Compound, Symmetry, System, Functional, Result
HfTi2Sn, P4/mmm, -, ML-r2SCAN, imaginary relative permittivity (2nk) at 633 nm 19
Sr6Lu3Th3Al4O24, Pmmn, -, ML-r2SCAN and HSE06, frequency of the strongest IR mode 396 cm^-1
Li2Mn3FeO8, C2/m, -, ML-r2SCAN+U, density ρ 4.3 g/cm^3
ZnTe2O5, P21/c, (11-2) surface, ML-r2SCAN, predicted band gap energy at the crystal face 3.6 eV
B6Ca8K4O18S, "P-1, no. 2", -, ML-r2SCAN, F_vib(100 K) 79 meV atom⁻¹
Ca13Ga2Ge9IrPd4, "P4mm, no. 99", -, ML-r2SCAN, Young's modulus E 82 GPa
Ca2Cu3Ge4Ir, "P-4m2, no. 115", -, ML-r2SCAN, imaginary dielectric function ε2 (interband only) at 0.5 eV 65
F2OSeY2, "P6_3/m, no. 176", -, ML-r2SCAN, mh* (∥ c) 0.8 mₑ
FFrO2Ti, "P3m1, no. 156", -, ML-r2SCAN+rVV10, predicted minimum direct band gap 3.4 eV
LuCu6Tl, Amm2, -, ML-r2SCAN, colour parameter L* 83
Co5InNi6, "Cmmm, no. 65", -, ML-r2SCAN, cohesive energy 4.5 eV/atom
Al2BaGa2, "P4/nmm, no. 129", -, ML-r2SCAN, width of the energy range where the principal components of Re ε differ in sign 0.00 eV